Learned estimates of DFT results for real and hypothetical materials (not calculations)

triclinic V2Te4Se13 (space group P-1, No. 2) by ML-r2SCAN+rVV10 => energy of the next same-spin conduction band above the lowest conduction band 0.01 eV
triclinic Ni2P2Se3S3 (space group P1, No. 1) by ML-r2SCAN+rVV10 => energy of the next same-spin conduction band above the lowest conduction band 0.05 eV
orthorhombic La2NpO6 (space group Immm, No. 71) by ML-r2SCAN => energy of the next same-spin conduction band above the lowest conduction band 0.08 eV
triclinic Si15H16V5O3 (space group P-1, No. 2) by ML-r2SCAN+rVV10 => energy of the next same-spin conduction band above the lowest conduction band 0.08 eV
Fe2VO4(AsO4) (space group Amm2) by ML-r2SCAN+U => energy of the next same-spin conduction band above the lowest conduction band 0.02 eV
NaPb3OsO6 (space group R-3c) by ML-r2SCAN => energy of the next same-spin conduction band above the lowest conduction band 0.01 eV
monoclinic LiOsCl6 (space group C2/m, No. 12) by ML-r2SCAN+rVV10 => energy of the next same-spin conduction band above the lowest conduction band 0.04 eV
Np(SiH4)4 (space group P3m1) by ML-r2SCAN+rVV10 => energy of the next same-spin conduction band above the lowest conduction band 0.02 eV